Values estimated by a neural network for known or invented materials (not simulated directly)

ML-r2SCAN+U shifted to the HSE06 gap gives GaCo2F7 (P63/mmc) a refractive index at 589 nm of 1.49.
ML-r2SCAN shifted to the HSE06 gap+SOC gives HgSb2Te4 (Fd-3m) a refractive index at 589 nm of 4.50.
ML-r2SCAN shifted to the HSE06 gap predicts that Ga2ZnAl8As2N10 (Imm2) has a refractive index at 589 nm of 2.39.
ML-r2SCAN+rVV10 shifted to the HSE06 gap predicts that Cu3TaTe3S (R3m) has a refractive index at 589 nm of 3.42.
ML-r2SCAN shifted to the HSE06 gap gives Na3In2B3O9 (Amm2) a refractive index at 589 nm of 1.68.
ML-r2SCAN+U shifted to the HSE06 gap gives Cr2OF3 (Cmcm) a refractive index at 589 nm of 1.98.
ML-r2SCAN+U+rVV10 shifted to the HSE06 gap predicts that IrMn2Br8 (P-4n2) has a refractive index at 589 nm of 2.23.
ML-r2SCAN+U shifted to the HSE06 gap gives Mo2Fe2Ca3O12 (Pm) a refractive index at 589 nm of 2.46.
ML-r2SCAN shifted to the HSE06 gap+SOC predicts that In2ZnO4 (I-42m) has a refractive index at 589 nm of 2.13.
ML-r2SCAN+rVV10 shifted to the HSE06 gap gives Tl5BiO4 (C2/m) a refractive index at 589 nm of 3.56.
ML-r2SCAN+U+rVV10 shifted to the HSE06 gap predicts that Ra2YCu2CoO7 (P21) has a refractive index at 589 nm of 2.57.
ML-r2SCAN+rVV10 shifted to the HSE06 gap gives Si10H12I4CuN2 (C2/c) a refractive index at 589 nm of 2.34.
ML-r2SCAN shifted to the HSE06 gap predicts that Pt2TiSrSb2 (I-42d) has a refractive index at 589 nm of 5.14.
ML-r2SCAN+U shifted to the HSE06 gap gives TiMn2Ca3O9 (P-3m1) a refractive index at 589 nm of 2.52.
ML-r2SCAN shifted to the HSE06 gap gives ZrSrF6 (Cmme) a refractive index at 589 nm of 1.54.
ML-r2SCAN+rVV10 shifted to the HSE06 gap predicts that GaInAg2S4 (C2/c) has a refractive index at 589 nm of 2.70.
ML-r2SCAN shifted to the HSE06 gap gives RaTiZnPoRu (P-1) a refractive index at 589 nm of 4.26.
ML-r2SCAN shifted to the HSE06 gap predicts that BaK4Sb2 (R-3m) has a refractive index at 589 nm of 3.46.
ML-r2SCAN+rVV10 shifted to the HSE06 gap gives C14H15Cl2N3Hg (P-1) a refractive index at 589 nm of 1.92.
ML-r2SCAN shifted to the HSE06 gap+SOC gives ScCaRbBr6 (P-31c) a refractive index at 589 nm of 1.76.
ML-r2SCAN+rVV10 shifted to the HSE06 gap gives YNpCl6 (C2) a refractive index at 589 nm of 1.76.
ML-r2SCAN+rVV10 shifted to the HSE06 gap gives Co2S2IBr (Cm) a refractive index at 589 nm of 3.97.
ML-r2SCAN shifted to the HSE06 gap predicts that ErKO2 (R-3m) has a refractive index at 589 nm of 1.83.
ML-r2SCAN shifted to the HSE06 gap gives MoYN3 (Pm) a refractive index at 589 nm of 3.15.